Estimates, from a fitted model

# ML-estimated bandgap [eV]; ML-estimated ΔH_f [eV/atom]
DyBiW2O9, 3.3 -2.40
Ca1.4Mg0.6Ge (Pnma), 0.74 -0.67
Pr3Mg3SiAs3O5, 1.9 -2.50
Sn0.17Ca0.83Se, 2.3 -1.89
MoSCl4, 2.1 -0.82
Nd0.9Pr0.1InO3, 4.1 -2.84
CoSn2(CN)6, 4.0 0.28
InCuSe1.42S0.58, 1.1 -0.54